Surrogate-model predictions

With ML-predicted DFT-HSE06, we obtain for the Cu–Cu complex (Cuᵢ–Cuᵢ) in monoclinic HfO₂ (space group No. 14) (remark: shallow levels aren't counted) an E(+3/+2) - E_VBM of 2.18 eV.